Note: every value here is a machine-learned estimate of the named method's result; none was calculated or measured. Some random noise has been added.

Note on Ag(111)/W2C(111) with 7.1e14 atoms/cm² of F between film and substrate (remark: not checked against measurements): work of separation after relaxation with surrogate r2SCAN meta-GGA is about 0.5 J/m^2.
In surrogate HSE06 hybrid DFT, the binding energy Eb (energy released on pairing) for neutral defects associated with a pair made of a Cl substitutional and an interstitial Co atom in diamond-cubic Ge (Fd-3m) is 1.8 eV.
For reference, the surrogate r2SCAN+rVV10 relaxed work of separation (cost per unit area of detaching the film, with the impurity on the more favourable face) for the Au(111)/LaScO3(001) interface with 7.2 B atoms per square nanometre (remark: this method failed a lab check: a work of adhesion's change between two substrates) is about 1.79 J/m^2.
With exchange and correlation described by surrogate HSE06 hybrid DFT, the E_b for neutral defects (positive means attraction) for a Br–Pt defect pair (Br_S–Pt_i) in cubic zinc(II) sulfide is about 0.73 eV.
The value we adopt for the surrogate r2SCAN meta-GGA interfacial work of separation (both surfaces relaxed, impurity retained by the one that binds it more strongly) of the Ag(111)/Ta-terminated TaB2(0001) junction incorporating O at a dose of 8.7e14 cm^-2 (remark: not checked against measurements) is about 0.65 J/m^2.
Method: surrogate r2SCAN+rVV10; property: relaxed film-substrate work of separation; structure: HfC(001) covered first with 2.8e14 atoms/cm² of N and then with Ag(001) (remark: this method has passed no lab check, and failed one on pairs that react); value: 1.25 J/m^2.
Note that the surrogate r2SCAN+rVV10 relaxed separation work for Ce(111) on PtCoO2(11-20) with 1 ML of B between them (remark: this method has passed no lab check, and failed one on pairs that react) is 4.5 J/m^2.
For an extra Mo atom between lattice sites in the interfacial region of a-ScTaO4/Si(100) (remark: an idealized interface; a learned potential made the glass), the energy of segregation (dopant at the optimal interface site minus dopant in the semiconductor) expected from surrogate r2SCAN meta-GGA is 0.2 eV.
Entry for a nearest-neighbor Al_i–Cu_Zn pair in ZnSe: surrogate HSE06 hybrid DFT pair binding energy (neutral defects, energy cost of separating the pair) = 3.2 eV.
If surrogate r2SCAN meta-GGA is used for the Cu_i defect sitting between the a-Tb2O3 film and the Si(100) surface (remark: an idealized interface; a learned potential made the glass), the resulting interface segregation energy is -1.12 eV.
For the binding energy (positive if they attract) (between neutral defects) of the Na–vacancy complex (Na(i)–V(Si)) in alpha-quartz SiO2 (P3221, trigonal), surrogate HSE06 hybrid DFT yields about 5.7 eV.
With surrogate HSE06 hybrid DFT, the binding energy for neutral defects (energy cost of separating the pair) for Mn at an interstitial site neighboring Zr at an interstitial site in zincblende SiGe (chemically ordered alloy) is about 1.19 eV.
In surrogate r2SCAN+rVV10, the relaxed interfacial work of separation associated with Ag(111) on OsO2(101) with 6.1 atoms of Cr per square nanometre between them (remark: this method has passed no lab check, and failed one on pairs that react) is about 1.88 J/m^2.
Estimated bulk-to-interface transfer energy (dopant energy at the best interface site minus that in the semiconductor) for the CaGe/Si(110) interface with B substituting for Si (remark: an idealized interface) (surrogate r2SCAN meta-GGA): -0.6 eV.
In this work, the relaxed separation work (lower of the values for leaving the impurity on the film or on the substrate) for NiAl(110) on WSi-terminated W5Si3(110) with Mg impurities at 4.5e14 cm⁻² trapped beneath the film (remark: not checked against measurements) at the surrogate r2SCAN meta-GGA level is about 1.54 J/m^2.
